Estimates for ideal, clean interfaces

Q: What does surrogate r²SCAN+rVV10 give for spinel ZnCr2O4(100) with a hexagonal Ru(10-10) overlayer (remark: this method failed a lab check: work of separation)?
A: The work of separation is 2.38 J/m².

Q: What does surrogate r²SCAN+rVV10 give for hexagonal Mo2GaC(0001) with a cubic BaMoO3(100) overlayer?
A: The work of separation is 3.25 J/m².